Approximate values from a learned model (not calculations):

Crystal, Space group, Case, Method, Remark, Result
"GaAs/InAs0.4375P0.5625 heterojunction, (001) orientation, at the in-plane lattice constant of AlAs", -, -, ML-HSE06+SOC, this method failed a lab check, conduction-band edge of InAs0.4375P0.5625 above that of GaAs -0.3 eV
Cu2CdSnS4, I-42m, "In on Cd's site, in the growth that favours it most", ML-r2SCAN with HSE06 band edges, further charges may be stable, formation energy with the Fermi level at midgap 0.2 eV
amorphous Mg50Si40Ta10 oxynitride with 13% N, -, -, an ML model of a learned potential, -, volumetric mass density 3.5 g/cm³
YOsGa3, "Pm-3m, cubic", -, ML-r²SCAN, -, bulk resistivity at room temperature 46 μΩ cm